formula & space group & theory & remark & top zone-centre optical mode [1/cm] \\
\hline
K2ZnSnSe4 & Fddd & ML-r²SCAN+rVV10 & without LO-TO splitting & 267 \\
intermetallic ScZrPd$_2$Bi$_2$ & P2/c & ML-r²SCAN & without LO-TO splitting & 202 \\
praseodymium titanium silicide (Pr$_3$Ti$_4$Si$_6$) & P$\bar{3}$m1 & ML-r²SCAN & without LO-TO splitting & 389 \\
lutetium scandium gallium sulfide (LuSc$_3$Ga$_4$S$_{12}$) & Cc & ML-r²SCANh & without LO-TO splitting & 409 \\
MgSi$_4$C$_4$O & P$\bar{3}$m1 & ML-r²SCAN+U & without LO-TO splitting & 941 \\
Ga$_4$MgGeP$_6$ & C222 & ML-r²SCAN & without LO-TO splitting & 405 \\
Ba2Sc2Te5 & Pnma & ML-r²SCAN & without LO-TO splitting & 259 \\
gallium selenide (Ga$_2$Se$_5$) & C2 & ML-r²SCANh & without LO-TO splitting & 298 \\
hexagonal HfVPd6 & P63/mmc & ML-r²SCAN & without LO-TO splitting & 228 \\
magnesium gallium chromium oxide (MgGaCrO$_4$) & Imma & ML-r²SCAN+U & without LO-TO splitting & 696 \\
CuFe$_4$CaLiBa$_2$F$_{20}$ & Fddd & ML-PBEsol+U & without LO-TO splitting & 583 \\
barium strontium oxide (Ba$_5$SrO$_6$) & C2/m & ML-r²SCAN & without LO-TO splitting & 375 \\
calcium manganese zirconium oxide (Ca$_4$Mn$_3$ZrO$_{12}$) & P2$_1$ & ML-r²SCAN+U & without LO-TO splitting & 785 \\
Na3LiZr2Se6 & C2/m & ML-r²SCANh & without LO-TO splitting & 267 \\
Cd$_9$BaS$_6$Cl$_{10}$ & P$\bar{1}$ & ML-r²SCAN+rVV10 & without LO-TO splitting & 401 \\
calcium nickel oxide (CaNi$_7$O$_{12}$) & Im$\bar{3}$ & ML-r²SCAN+U & without LO-TO splitting & 619 \\
rubidium gold tantalum sulfide (Rb$_2$AuTaS$_4$) & Fddd & ML-r²SCAN+rVV10 & without LO-TO splitting & 438 \\
SnTeO$_4$ & Pca2$_1$ & ML-r²SCAN+D4 & without LO-TO splitting & 762 \\
C$_5$H$_5$ClAgN$_2$O$_3$ & C2/c & ML-r²SCAN+rVV10 & without LO-TO splitting & 3504 \\
cesium samarium cadmium telluride (CsSmCdTe$_3$) & F222 & ML-r²SCAN+rVV10 & without LO-TO splitting & 167 \\
Sr5GaSiPO11 & P21/m & ML-r²SCAN & without LO-TO splitting & 1041 \\
K6Ge2O7 & P-1 & ML-r²SCAN & without LO-TO splitting & 778 \\
MgAlBO4 & P1 & ML-r²SCAN & without LO-TO splitting & 1080 \\
MnGeTeO$_6$ & P$\bar{3}$1c & ML-r²SCAN+U & without LO-TO splitting & 716 \\